Estimates, from a fitted model

Columns: ML-estimated elastic constant C12 [GPa]; ML-estimated rigidity modulus [gigapascals]; ML-estimated enthalpy of formation from the elements [eV per atom]; ML-estimated mean atomic volume [Å³]
B0.972Si0.028 | 91 163 -0.06 7.75
Hf3SnGeC3 | 99 75 -0.61 15.33
Cs2Ca3Br8 | 8.1 7.0 -2.31 38.2
KCl0.28Br0.72 | 6.6 8.2 -2.10 34.5
Co3Ge | 141 67 -0.13 11.36
YNi4Pd | 111 68 -0.41 14.20
MnIr2O4 | 175 57 -1.19 11.69
Er0.95Dy0.05 | 29.3 28.2 -0.09 30.6
Re0.25Ni0.75 | 207 114 -0.02 11.74
Ti0.2Cr0.8C0.91 | 144 150 -0.28 8.99
Ti3.8Ge0.2 | 86 49.0 -0.13 17.28
Zr0.22Co0.78 | 141 71 -0.29 13.11
LuNi2N2C | 137 79 -0.54 10.70
In0.01Ga0.99N | 133 116 -0.73 11.53
TaVW | 184 76 -0.06 16.01
MnGa12 | 38.6 34.4 -0.10 17.43